formula, symmetry, case, theory, surface formation energy [J/m^2]
Ta15Mn3Fe2Si10, P3, (11-21) surface, ML-DFT (r2SCAN), 2.54